ML-r²SCAN with HSE06 band edges gives strontium incorporated on the thulium sublattice (SrTm) in double perovskite Ba2TmNbO6 (in the growth regime where the defect forms most readily) (remark: further charges may be stable) a defect formation energy at mid-gap of 0.20 eV. ML-r²SCAN predicts that CaLa2Sn9 (P4/mmm) has an ω_p of 5.99 eV.